# Predictions of a model fitted to DFT for known or invented materials (not first-principles results)

According to ML-HSE06 hybrid DFT, the (010) surface of Ca15HfAl2Zn7O27 [Imm2] (from the bulk band edges) has an electron affinity of 1.68 eV.